# Output of a DFT surrogate (not calculations)

| formula | space group | case | theory | ionization energy [eV] |
|---|---|---|---|---|
| Ta2BeN4 | Fd-3m | (111) face, from the bulk band edges | ML-HSE06 hybrid DFT | 4.44 |
| ordered Ga0.5Al0.5Sb | I-42d | (110) face, from the bulk band edges | ML-r²SCAN+rVV10 | 4.87 |
| AlSrLiO3 | P2_1/c | (010) face, from the bulk band edges | ML-HSE06 hybrid DFT | 5.92 |
| Ti3PuO8 | Immm | (103) surface, from the bulk band edges | ML-HSE06 hybrid DFT | 7.74 |